Surrogate-model predictions

estimated HSE06 gives a complex of a zinc atom occupying an aluminum lattice site and an iron atom occupying an aluminum lattice site (Zn_Al–Fe_Al) in 2H-AlN a binding energy (n-type limit, E_F = E_c, energy released on pairing) of -0.49 eV.
estimated r2SCAN gives migration of the ruthenium interstitial in polar orthorhombic HfO2 (q = +4) a migration barrier of 2.99 eV.
ML-predicted HSE06 predicts that a complex of interstitial vanadium and interstitial copper in Si-I (remark: shallow levels aren't counted) has an E(+1/0) - E_VBM of 0.69 eV.
estimated HSE06 gives Ag on Hf's site next to B on Zr's site in HfZrO4 [Pc] (an ordered alloy) a binding energy (Ag_Hf (q = 0) + B_Zr (q = 0) ⇌ (Ag_Hf–B_Zr) (q = 0), energy released on pairing) of 1.42 eV.
ML-estimated HSE06 gives a complex of a sulfur atom occupying an oxygen lattice site and a lutetium atom occupying a silicon lattice site (S_O–Lu_Si) in α-quartz SiO2 (remark: shallow levels aren't counted) an E(+4/+3) - E_VBM of 0.14 eV.
ML-r2SCAN predicts that migration of the iron interstitial in 3C-SiC (q = +1) has a migration barrier of 2.44 eV.
estimated HSE06 gives Sb on In's site next to Si on O's site in bixbyite In2O3 [Ia-3] a binding energy (Sb_In (q = +2) + Si_O (q = -1) ⇌ (Sb_In–Si_O) (q = +1), energy released on pairing) of 1.51 eV.
ML-predicted HSE06 predicts that a complex of a sodium atom occupying a gallium lattice site and a sodium atom occupying a gallium lattice site (Na_Ga–Na_Ga) in β-Ga2O3 (remark: shallow levels aren't counted) has an E(0/-1) - E_VBM of 1.82 eV.